Neural-network predictions for materials that may not exist (not simulated directly).

## a-SiYOxNy (Si:Y = 81:19, O:N = 68:32)
ML-r2SCAN results
remark: a learned potential made the glass
formation energy: -2.4 eV/atom

## ordered K0.5Na0.5CaBiMoO6 (C2/c), O vacancy
ML-HSE06 results
remark: further charges may be stable
transition level above valence band (+1/0): 3.2 eV

## a-Si–B–N (22 at.% Si, 42 at.% B and 36 at.% N, density 2.360 g/cm³)
ML-r²SCAN+rVV10 results
remark: a learned potential made the glass
formation energy: -0.5 eV/atom

## CdBeSiS4 (I-4), Be-site Li
an ML model of the study of a defect (r²SCAN+rVV10, against HSE06's band edges, with one trapped carrier's self-interaction removed) results
remark: further charges may be stable
defect's formation energy in mid-gap, under the growth that favours it: 0.0 eV

## Zr2As2Te (F4132)
ML-r²SCAN+rVV10, from the Fermi surface results
mean plasma frequency: 1.9 eV

## crystalline Ti3AlC4 on amorphous ZrO2
ML-r2SCAN results
remark: a learned potential made the glass
unrelaxed work of separation: 4.0 J/m²

## Hg0.3125Zn0.6875S0.75Se0.25/ZnSe heterojunction, strained to Al0.5Ga0.5P (001)
ML-HSE06 + spin-orbit coupling results
remark: this method failed a lab check
hole barrier from the first layer into the second: -0.2 eV

## BiZn2O2(PO4) (Pnma)
ML-r²SCAN+rVV10 results
predicted band gap: 3.6 eV

## amorphous As25Ge8S67
ML-HSE06 results
remark: a learned potential made the glass
predicted gap without tail states: 2.9 eV

## Cr (Im-3m), single aluminum impurity atom
ML-r2SCAN results
heat of solution from its element: -0.4 eV

## V3Cr3Fe3Si10Ge (Ia-3)
ML-PBEsol results
resistivity at 300 K: 108 μΩ cm

## Ba8Bi4O17 (P1), (011) surface plane, from the bulk band edges
ML-r2SCAN results
ionization potential: 3.4 eV

## LaNb(PO4)2 (C2/m)
ML-r²SCAN and HSE06 results
electronic permittivity: 3.2

## a-HfLaZrOxNy (Hf:La:Zr = 82:9:9, O:N = 88:12)
ML-r²SCAN+rVV10 results
remark: a learned potential made the glass
density: 8.9 g/cm³

## ordered Mg0.5Zn1.5GaSbN4 (Pna2_1), Sb-site Si
ML-r²SCAN with HSE06 band edges results
remark: further charges may be stable
transition level above valence band (0/-1): 0.5 eV

## AgBiP2Se6 (P312), (11-20) surface plane, from the bulk band edges
ML-r2SCAN results
ionization potential: 5.6 eV

## Ni3Ga gate electrode on amorphous ZrO2, with 2 interfacial O atoms per nm²
ML-r2SCAN results
remark: a learned potential made the glass; this method failed a lab check
effective work function: 4.5 eV

## β-Al0.25In0.5Ga1.25O3/β-Al1.5In0.5O3 heterojunction, strained to β-Al0.25Ga1.75O3 (−201)
an ML model of a dielectric-dependent hybrid + spin-orbit coupling results
remark: this method failed a lab check
electron barrier from the first layer into the second: 1.0 eV

## Rh3SnB (I4/mcm), (110) surface plane
ML-r2SCAN results
surface energy: 1.7 J/m²

## Mg3BN3(10-10) (P6_3/mmc) covered by MoTe2(0001) (P6_3/mmc)
ML-r²SCAN+rVV10 with HSE06 band edges results
valence offset (film less substrate): -0.1 eV

## In0.875Al0.125P0.9375Sb0.0625/AlAs0.4375Sb0.5625 heterojunction, strained to InAs0.4375P0.5625 (110)
ML-HSE06 + spin-orbit coupling results
remark: this method failed a lab check
electron barrier from the first layer into the second: 0.7 eV

## ordered BeTe0.8Se0.2 (I-4), temperature: 300
ML-r²SCAN+rVV10 results
mean lattice thermal conductivity with one isotope of each element at 300 K by the Boltzmann equation in r2SCAN: 59 W/(m K)

## Cu(100) (Fm-3m)/Cu2CdSnTe4(001) (I-42m)
ML-r²SCAN+rVV10 results
remark: this method failed a lab check
work of separation: 1.4 J/m²

## Mg15InSn15BP32 (P1)
ML-r2SCAN results
mean electron mass: 0.25 electron masses

## BaSrCaWO6 (P-31c), at 300 K
ML-r2SCAN results
isotopically pure lattice thermal conductivity: 1.7 W/(m K)

## TmMoO4F (P2_1/c), Mo-on-Tm antisite defect
ML-HSE06 results
remark: further charges may be stable; 4f levels left out
transition level above valence band (+1/0): 3.1 eV

## Nb3WMo2B4 (Amm2)
ML-r2SCAN results
shear modulus: 197 GPa

## C4H16Br4N2O2Pb (P21/c), (010) surface, from the bulk band edges
ML-r²SCAN+rVV10 results
ionization potential: 6.0 eV

## a-Zn0.48In0.28Ga0.15Sn0.09O1.305
ML-r²SCAN+rVV10 results
remark: a learned potential made the glass
formation energy: -1.7 eV/atom

## GaAs0.8125Sb0.1875/In0.375Al0.625As0.125P0.875 heterojunction, strained to GaAs (001)
ML-HSE06 + spin-orbit coupling results
remark: this method failed a lab check
hole barrier from the first layer into the second: 1.0 eV

## Sr3SiO4I2 (P-1)
ML-HSE06, on the structure from r²SCAN+rVV10 results
electronic permittivity in HSE06: 3.3

## Bi6NdO12 (R-3), neutral O vacancy, O-rich
ML-r2SCAN results
defect formation energy: -0.5 eV